Calculated results with some random noise added

With approximate HSE06 hybrid DFT, we obtain for H(i)-v(Sn) in rutile SnO2 (remark: v_Sn–H_i can rearrange into a lower defect; v_Sn(-4) may not be converged; v_Sn can rearrange into a lower defect) a pair binding energy (positive means attraction) for v(Sn)^{4-} + H(i)^{+} -> (v(Sn)–H(i))^{3-} of 3.17 eV. With approximate HSE06 hybrid DFT, we obtain for v(S)-C(S) in 2H-MoS2 a pair binding energy (positive means attraction) for C(S)^{-} + v(S)^{0} -> (C(S)–v(S))^{-} of 1.13 eV. With approximate HSE06 hybrid DFT, we obtain for F on O's site next to interstitial H in MgO (Fm-3m) a pair binding energy (positive means attraction) for F(O)^{+} + H(i)^{+} -> (F(O)–H(i))^{2+} of -0.2 eV. Calculations on C(i)-Al(Si) in diamond cubic Si with approximate HSE06 hybrid DFT (remark: Al_Si–C_i can rearrange into a lower defect) yield a pair binding energy (positive means attraction) for Fermi level in the middle of the gap of 1.08 eV. Calculations on W(Hf)-Si(Hf) in monoclinic HfO2 (P2_1/c) with approximate HSE06 hybrid DFT yield a pair binding energy (positive means attraction) for neutral pair from neutral constituents of -0.75 eV. Calculations on F(i)-N(O) in monoclinic ZrO2 (P2_1/c) with approximate HSE06 hybrid DFT (remark: N_O–F_i can rearrange into a lower defect; F_i can rearrange into a lower defect) yield a pair binding energy (positive means attraction) for Fermi level at the conduction band minimum of -0.21 eV. Calculations on P on Si's site next to interstitial N in 4H-SiC (P63mc) with approximate HSE06 hybrid DFT (remark: N_i can rearrange into a lower defect) yield a pair binding energy (positive means attraction) for P(Si)^{+} + N(i)^{-} -> (P(Si)–N(i))^{0} of 1.23 eV. With approximate HSE06 hybrid DFT, we obtain for v(As)-Te(As) in CuAu-I ordered InGaAs2 (modeled as an ordered alloy) a pair binding energy (positive means attraction) for Fermi level in the middle of the gap of 0.09 eV. With approximate HSE06 hybrid DFT, we obtain for v(Ga)-F(O) in monoclinic Ga2O3 (remark: the host may rearrange around v_Ga(-2); v_Ga can rearrange into a lower defect) a pair binding energy (positive means attraction) for F(O)^{+} + v(Ga)^{2-} -> (F(O)–v(Ga))^{-} of 1.55 eV. Calculations on Y(Al)-Li(Al) in wurtzite AlN (P6_3mc) with approximate HSE06 hybrid DFT (remark: the host may rearrange around Li_Al–Y_Al(+1)) yield a pair binding energy (positive means attraction) for Li(Al)^{+} + Y(Al)^{0} -> (Li(Al)–Y(Al))^{+} of 0.29 eV. With approximate HSE06 hybrid DFT, we obtain for Na(i)-N(O) in α-quartz SiO2 (P3_221) a pair binding energy (positive means attraction) for neutral pair from neutral constituents of 5.04 eV. Calculations on Fe(Ga)-Be(Ga) in wurtzite GaN with approximate HSE06 hybrid DFT yield a pair binding energy (positive means attraction) for Fermi level in the middle of the gap of -0.07 eV. Calculations on v(O)-La(Al) in alpha-Al2O3 (R-3c) with approximate HSE06 hybrid DFT yield a pair binding energy (positive means attraction) for La(Al)^{0} + v(O)^{0} -> (La(Al)–v(O))^{0} of 1.36 eV. Calculations on Ge on La's site next to a vacancy of La in hexagonal La2O3 (P-3m1) with approximate HSE06 hybrid DFT (remark: some electrons of Ge_La–v_La(-6) may be the host's own; Ge_La–v_La(-6) may not be converged; Ge_La–v_La can rearrange into a lower defect; the host may rearrange around Ge_La–v_La(-6)) yield a pair binding energy (positive means attraction) for Ge(La)^{3-} + v(La)^{3-} -> (Ge(La)–v(La))^{6-} of -0.73 eV. With approximate HSE06 hybrid DFT, we obtain for W on Hf's site next to interstitial H in HfZrO4 (Pc) (an ordered alloy) (remark: some electrons of W_Hf–H_i(-5) may be the host's own; W_Hf–H_i(-5) may not be converged; the host may rearrange around W_Hf–H_i(-5); some electrons of W_Hf(-4) may be the host's own) a pair binding energy (positive means attraction) for W(Hf)^{4-} + H(i)^{-} -> (W(Hf)–H(i))^{5-} of 0.09 eV. Calculations on Al on Si's site next to O on N's site in Si2N2O (Cmc21) with approximate HSE06 hybrid DFT yield a pair binding energy (positive means attraction) for Al(Si)^{0} + O(N)^{+} -> (Al(Si)–O(N))^{+} of 0.95 eV. With approximate HSE06 hybrid DFT, we obtain for Al(Si)-Al(Si) in hafnon (HfSiO4) (remark: the host may rearrange around Al_Si–Al_Si(+1)) a pair binding energy (positive means attraction) for Al(Si)^{0} + Al(Si)^{+} -> (Al(Si)–Al(Si))^{+} of 1.02 eV. Calculations on H(i)-S(Ge) in diamond-cubic Ge (Fd-3m) with approximate HSE06 hybrid DFT yield a pair binding energy (positive means attraction) for S(Ge)^{0} + H(i)^{+} -> (S(Ge)–H(i))^{+} of 1.94 eV. With approximate HSE06 hybrid DFT, we obtain for F(i)-N(O) in bixbyite In2O3 (remark: N_O–F_i(+4) can rearrange into a lower defect; N_O–F_i(+4) may not be converged; N_O–F_i can rearrange into a lower defect; F_i can rearrange into a lower defect) a pair binding energy (positive means attraction) for N(O)^{4+} + F(i)^{0} -> (N(O)–F(i))^{4+} of 0.93 eV. With approximate HSE06 hybrid DFT, we obtain for a vacancy of Ga next to interstitial H in InGaZnO4 (P2/m) (an ordered alloy) (remark: v_Ga can rearrange into a lower defect) a pair binding energy (positive means attraction) for v(Ga)^{3-} + H(i)^{+} -> (v(Ga)–H(i))^{2-} of 2.58 eV. With approximate HSE06 hybrid DFT, we obtain for C(N)-C(N) in h-BN a pair binding energy (positive means attraction) for C(N)^{0} + C(N)^{+} -> (C(N)–C(N))^{+} of -0.1 eV. With approximate HSE06 hybrid DFT, we obtain for Cu on Ga's site next to N on As's site in zinc-blende GaAs (F-43m) a pair binding energy (positive means attraction) for neutral pair from neutral constituents of -0.04 eV. With approximate HSE06 hybrid DFT, we obtain for v(Sn)-Y(Sn) in α-SnO a pair binding energy (positive means attraction) for Fermi level at the conduction band minimum of 0.72 eV. Calculations on v(Si)-v(Si) in zincblende SiGe (F-43m) (modeled as an ordered alloy) with approximate HSE06 hybrid DFT (remark: v_Si–v_Si(0) can rearrange into a lower defect; v_Si–v_Si can rearrange into a lower defect) yield a pair binding energy (positive means attraction) for neutral pair from neutral constituents of 0.66 eV.